{"formula": "melt-quenched amorphous Ta0.4Nb0.37Ti0.12Zr0.11O2.39", "xc": "ML-r2SCAN+rVV10", "remark": "a learned potential made the glass", "tensile modulus [GPa]": 86}
{"formula": "Y(OH)2Br", "sg": "P2_1/c", "case": "(111)-oriented surface, from the bulk band edges", "xc": "ML-DFT-r2SCAN", "ionization energy [eV]": 6.6}
{"formula": "lanthanum scandium tantalum oxide La2ScTaO7", "sg": "Imma", "xc": "ML-DFT-HSE06", "ε_inf": 4.2}
{"formula": "GaS(0001)/BP(111)B interface, coincidence cell 2", "xc": "ML-r2SCAN+rVV10 with HSE06 band edges", "valence band offset (GaS relative to BP) [eV]": -0.5}